Estimates, from a fitted model

For each compound: ML-estimated formation enthalpy per atom [eV/atom]; ML-estimated thermal conductivity λ [W/(m K)]; ML-estimated melting point [K]; ML-estimated shear modulus [gigapascals]
Na8Ta2O9: -2.4, 2.51, 1500, 37.6
Ga5Si3: -0.04, 22.3, 620, 37.5
Pb2Ag0.02Au0.98: -0.03, 22.0, 660, 14.8
Sr3N2: -0.70, 2.41, 1500, 27.1
Sr9In6Co2P14: -0.9, 1.45, 1400, 32.0
F6Na2Ni: -2.3, 2.31, 750, 16.5
EuCd11: -0.16, 24.0, 770, 23.5
ScBr3: -2.0, 1.70, 1000, 10.0
Rb2NaCeCl6: -2.4, 0.82, 980, 9.8
Cd(ScO2)2 (Fd-3m): -3.2, 7.3, 2300, 60
Zn3Bi2: -0.02, 1.81, 730, 15.1
NaAgS: -0.70, 0.92, 1100, 19.8
Y5Co4: -0.21, 1.87, 1100, 22.7
rhombohedral TbOF: -4.2, 5.3, 2400, 71
Sb4C3Br6: 0.09, 1.29, 470, 7.0
Li2K2MoO5: -2.2, 1.78, 1000, 19.1
SrTe2F10: -2.7, 0.75, 650, 15.6
Mn3As: -0.24, 5.0, 1300, 48.7
BeCdCu2Te4Se4: -0.27, 1.07, 890, 20.9
RbRuF4: -2.3, 1.64, 920, 19.6
Cs2OsFeF12: -2.3, 1.07, 580, 7.9
V3Bi: -0.06, 5.4, 1600, 59
NNaOZr: -2.2, 6.6, 2000, 85
TlBrF6: -1.3, 0.78, 410, 8.8